Neural-network predictions for known or invented materials (not calculations):

Within ML-r2SCAN+rVV10, a (107) slab of tetragonal strontium indium oxide SrIn2O2 (I4/mmm) is found to have a work function of 3.37 eV.

A (102) slab of tetragonal lanthanum magnesium silicide LaMg4Si3 (P4/mmm) was studied in ML-DFT (r2SCAN), where its work function equals 3.72 eV.

Within ML-DFT (r2SCAN), the (30-31) surface of LuCo3Be2 (P6/mmm) is found to have a work function of 4.00 eV.

A (0001) slab of hexagonal intermetallic Ta3V2Ga12 (P6/mmm) was studied in ML-DFT (r2SCAN), where its work function equals 4.38 eV.

A (112) slab of tetragonal yttrium cobalt ruthenium phosphide YCoRuP2 (I-4m2) was studied in ML-DFT (r2SCAN), where its work function equals 4.12 eV.

Within ML-DFT (r2SCAN), a (10-10) slab of hexagonal thulium cobalt antimonide Tm6CoSb2 (P-62m) is found to have a work function of 3.20 eV.

Within ML-DFT (r2SCAN), the (010) surface of La2ZnScS5 (Cmc21) is found to have a work function of 3.81 eV.

Within ML-DFT (r2SCAN), a (100) slab of cubic intermetallic YScPtZn (F-43m) is found to have a work function of 3.72 eV.

The (013) surface of In13Sn3 (Amm2) was studied in ML-DFT (r2SCAN), where its work function equals 3.98 eV.

A (112) slab of tetragonal intermetallic InGa2Sn6Au7 (I41/acd) was studied in ML-DFT (PBEsol), where its work function equals 4.42 eV.

A (10-1) slab of monoclinic Lu8C2N3 (C2/m) was studied in ML-DFT (r2SCAN), where its work function equals 2.92 eV.

Within ML-r2SCAN+rVV10, a (201) slab of monoclinic Pt2TeSe4 (P21/m) is found to have a work function of 5.20 eV.